Surrogate-model predictions

The Hf_Ga-In_Ga complex in wurtzite GaN was studied in surrogate HSE06, where its pairing energy for E_F at the VBM (positive if bound) equals 0.02 eV.
The Sc_Zr-Va_Zr complex in baddeleyite (O2Zr) was studied in estimated HSE06, where its pairing energy for neutral pair from neutral constituents (positive if bound) equals -0.2 eV.
Li on Ga's site next to Se on O's site in β-Ga2O3 [C2/m] was studied in ML-estimated HSE06, where its pairing energy for neutral pair from neutral constituents (positive if bound) equals 2.68 eV.
Li on Sr's site next to N on O's site in tetragonal SrTiO3 [I4/mcm] was studied in ML-predicted HSE06, where its pairing energy for Li_Sr (q = -1) + N_O (q = +5) -> (Li_Sr-N_O) (q = +4) (positive if bound) equals 1.27 eV.
The Al_Zr-Va_Zr complex in HfO4Zr [Pc, No. 7] (ordered alloy structure) was studied in ML-HSE06, where its pairing energy for E_F at the CBM (positive if bound) equals 0.06 eV.
The Va_As-Cr_i complex in ZB AsGa was studied in ML-estimated HSE06, where its pairing energy for Va_As (q = -1) + Cr_i (q = 0) -> (Va_As-Cr_i) (q = -1) (positive if bound) equals 1.64 eV.
Within ML-HSE06, the Si_Al-Zr_Al complex in theta-Al2O3 [C2/m, No. 12] is found to have a pairing energy for E_F at midgap (positive if bound) of -0.41 eV.
Within estimated HSE06, the Nb_Mo-Va_Mo complex in molybdenite (MoS2) [P6_3/mmc, No. 194] is found to have a pairing energy for neutral pair from neutral constituents (positive if bound) of 0.34 eV.
The Ga_Si-Te_C complex in 4H-CSi was studied in estimated HSE06, where its pairing energy for Ga_Si (q = -1) + Te_C (q = 0) -> (Ga_Si-Te_C) (q = -1) (positive if bound) equals 0.39 eV.
The Nb_Hf-Li_i complex in monoclinic HfO2 was studied in ML-HSE06, where its pairing energy for Nb_Hf (q = -1) + Li_i (q = -1) -> (Nb_Hf-Li_i) (q = -2) (positive if bound) equals 0.12 eV.
The Li_Si-H_i complex in alpha-quartz O2Si [P3_221, No. 154] was studied in estimated HSE06, where its pairing energy for neutral pair from neutral constituents (positive if bound) equals 6.5 eV.
Within estimated HSE06, Li on Cu's site next to N on O's site in Cu2O [Pn-3m] is found to have a pairing energy for Li_Cu (q = 0) + N_O (q = 0) -> (Li_Cu-N_O) (q = 0) (positive if bound) of 0.13 eV.
Within estimated HSE06, the Sr_Zn-Ta_Zn complex in zinc-blende SeZn is found to have a pairing energy for Sr_Zn (q = 0) + Ta_Zn (q = 0) -> (Sr_Zn-Ta_Zn) (q = 0) (positive if bound) of 0.1 eV.
Within ML-HSE06, the Ca_Zn-Li_Zn complex in wurtzite OZn is found to have a pairing energy for neutral pair from neutral constituents (positive if bound) of 0.18 eV.
Within estimated HSE06, the C_O-K_i complex in bixbyite In2O3 is found to have a pairing energy for neutral pair from neutral constituents (positive if bound) of 0.07 eV.
Mn on Si's site next to Nb on Hf's site in HfSiO4 [I41/amd] was studied in surrogate HSE06, where its pairing energy for Mn_Si (q = -1) + Nb_Hf (q = 0) -> (Mn_Si-Nb_Hf) (q = -1) (positive if bound) equals 1.11 eV.
The Nb_Be-Li_i complex in bromellite (BeO) was studied in surrogate HSE06, where its pairing energy for E_F at midgap (positive if bound) equals -0.54 eV.
Within surrogate HSE06, a complex of a substitutional Ti atom and a substitutional vanadium atom in C [Fd-3m, No. 227] is found to have a pairing energy for Ti_C (q = 0) + vanadium_C (q = -1) -> (Ti_C-vanadium_C) (q = -1) (positive if bound) of 0.53 eV.
The As_O-Na_Ge complex in rutile GeO2 [P4_2/mnm, No. 136] was studied in estimated HSE06, where its pairing energy for E_F at midgap (positive if bound) equals 3.43 eV.
The Sn_Ga-H_i complex in zinc-blende GaP was studied in surrogate HSE06, where its pairing energy for Sn_Ga (q = +1) + H_i (q = -1) -> (Sn_Ga-H_i) (q = 0) (positive if bound) equals 0.76 eV.
Within ML-predicted HSE06, a complex of substitutional As on the O site and vanadium in an interstitial position in GaInO4Zn [P2/m, No. 10] (ordered alloy structure) is found to have a pairing energy for E_F at the VBM (positive if bound) of -2.66 eV.
Within estimated HSE06, the Te_Si-Li_i complex in c-Si is found to have a pairing energy for Te_Si (q = +2) + Li_i (q = +1) -> (Te_Si-Li_i) (q = +3) (positive if bound) of -0.74 eV.
Within ML-predicted HSE06, C on Ce's site next to Hf on Ce's site in ceria (CeO2) [Fm-3m] is found to have a pairing energy for C_Ce (q = -4) + Hf_Ce (q = 0) -> (C_Ce-Hf_Ce) (q = -4) (positive if bound) of 0.48 eV.
The Be_Al-Ni_i complex in w-AlN was studied in estimated HSE06, where its pairing energy for neutral pair from neutral constituents (positive if bound) equals 2.92 eV.
The Ag_Zn-Mn_Zn complex in zinc-blende SZn was studied in surrogate HSE06, where its pairing energy for E_F at the VBM (positive if bound) equals 0.19 eV.
Within ML-predicted HSE06, the Sn_Si-Va_Si complex in zinc-blende GeSi [F-43m, No. 216] (ordered alloy structure) is found to have a pairing energy for Sn_Si (q = 0) + Va_Si (q = -2) -> (Sn_Si-Va_Si) (q = -2) (positive if bound) of 0.29 eV.
Within estimated HSE06, the Mg_Si-Zr_Si complex in N2OSi2 [Cmc2_1, No. 36] is found to have a pairing energy for E_F at midgap (positive if bound) of 0.16 eV.
Ba on La's site next to a vacancy of O in hexagonal La2O3 [P-3m1] was studied in estimated HSE06, where its pairing energy for neutral pair from neutral constituents (positive if bound) equals 3.82 eV.
The Mn_i-Na_i complex in h-BN was studied in ML-estimated HSE06, where its pairing energy for Mn_i (q = 0) + Na_i (q = 0) -> (Mn_i-Na_i) (q = 0) (positive if bound) equals 1.85 eV.
The Ga_Si-N_i complex in β-N4Si3 was studied in estimated HSE06, where its pairing energy for Ga_Si (q = 0) + N_i (q = +1) -> (Ga_Si-N_i) (q = +1) (positive if bound) equals 1.28 eV.
Within ML-estimated HSE06, the Mo_W-Na_W complex in tungstenite (S2W) [P6_3/mmc, No. 194] is found to have a pairing energy for Mo_W (q = 0) + Na_W (q = -3) -> (Mo_W-Na_W) (q = -3) (positive if bound) of -0.15 eV.